Machine-learning estimates

According to ML-r²SCAN+rVV10 with HSE06 band edges, Pr on As's site in As2S3 [P21/c] (remark: further charges may be stable; 4f levels left out) has a (0/-1) CTL above the VBM of 2.43 eV.
According to ML-hybrid DFT (HSE06), As replacing Se in Se₂Si [Ibam] (remark: further charges may be stable) has a (0/-1) CTL above the VBM of 1.57 eV.
According to ML-r²SCAN with HSE06 band edges, Au on Ga's site in Ag2InGaS4 [I-4] (remark: further charges may be stable) has a (0/-1) CTL above the VBM of 0.93 eV.
At the ML-hybrid DFT (HSE06) level, a Si vacancy in Ga₂S₃SeSi₂ [C2] (remark: further charges may be stable) shows a (0/-1) CTL above the VBM of 0.86 eV.
At the ML-DD-RSH-CAM level, N replacing Se in Cu₂MgSe₄Sn [I4̄] (remark: further charges may be stable) shows a (0/-1) CTL above the VBM of 0.83 eV.
According to ML-r²SCAN+rVV10 with HSE06 band edges, Sr replacing Ag in Ag₂AsRbSe₄ [Ama2] (remark: further charges may be stable) has a (0/-1) CTL above the VBM of 0.92 eV.
At the ML-r²SCAN+rVV10 with HSE06 band edges level, interstitial Sb in Sr4Sb2O [I4mm] (remark: further charges may be stable) shows a (0/-1) CTL above the VBM of 0.83 eV.
At the ML-r²SCAN with HSE06 band edges level, F replacing O in Ca₅O₆Sr [C2/m] (remark: further charges may be stable) shows a (0/-1) CTL above the VBM of 5.37 eV.